Surrogate-model predictions

## Pnma PtSi(100) on P63/mmc LiO(0001)
ML-predicted r²SCAN+rVV10 results
remark: this method failed a lab check: work of separation
ideal work of separation: 2 J/m²

## Pm-3n Nb3Ge(111) on Pm-3n Nb3Te(111)
ML-predicted r²SCAN+rVV10 results
ideal work of separation: 4.58 J/m²

## tetragonal TaO2(110)/hexagonal MgB2(10-11) interface
ML-predicted r²SCAN+rVV10 results
ideal work of separation: 1.71 J/m²

## cubic ZrRu(111)/hexagonal Li3N(10-10) interface
ML-predicted r²SCAN+rVV10 results
remark: this method failed a lab check: work of separation
ideal work of separation: 2.31 J/m²

## P4mm BaTiO3(100) on C2/c Ba2ZnO3(001)
ML-predicted r²SCAN+rVV10 results
ideal work of separation: 2.02 J/m²

## orthorhombic ZrGe2(010)/cubic HoTl(111) interface
ML-predicted r²SCAN+rVV10 results
ideal work of separation: 2.53 J/m²

## Ru(0001) on Zr-ended SrZrO3(101) (orthorhombic perovskite structure)
ML-predicted r²SCAN+rVV10 results
remark: this method failed a lab check: a work of adhesion's change between two substrates
ideal work of separation: 1.61 J/m²

## R-3m NaTmS2(0001) on P-31m InSiTe3(0001)
ML-predicted r²SCAN+rVV10 results
ideal work of separation: 0.28 J/m²

## tetragonal Zr2Si(001)/hexagonal WC(10-10) interface
ML-predicted r²SCAN+rVV10 results
ideal work of separation: 5.14 J/m²

## cubic LuS(100)/tetragonal CaWO4(001) interface
ML-predicted r²SCAN+rVV10 results
remark: this method failed a lab check: work of separation
ideal work of separation: 1.37 J/m²

## cubic SrTl(100)/hexagonal Pt2Si3(0001) interface
ML-predicted r²SCAN+rVV10 results
ideal work of separation: 2.08 J/m²

## hexagonal Zr5Ge3(0001)/rhombohedral Bi2Se3(0001) interface
ML-predicted r²SCAN+rVV10 results
remark: this method failed a lab check: work of separation
ideal work of separation: 2.52 J/m²

## P-6m2 TaN(10-11) on Pnma Mg2SiO4(100)
ML-predicted r²SCAN+rVV10 results
remark: this method failed a lab check: work of separation
ideal work of separation: 1.58 J/m²

## cubic Cr3Si(110)/monoclinic PbTi3O7(101) interface
ML-predicted r²SCAN+rVV10 results
remark: this method failed a lab check: work of separation
ideal work of separation: 1.95 J/m²

## cubic Ag(111)/tetragonal Ta5Si3(101) interface
ML-predicted r²SCAN+rVV10 results
ideal work of separation: 2.59 J/m²

## trigonal Mg3Sb2(01-11)/hexagonal SrAgP(10-10) interface
ML-predicted r²SCAN+rVV10 results
ideal work of separation: 1.32 J/m²